Neural-network predictions for real and hypothetical materials:

Task: estimate the ML-r2SCAN result for the (211) surface of LaCr2Ge2 (space group I4/mmm).
Answer: workfunction 3.66 eV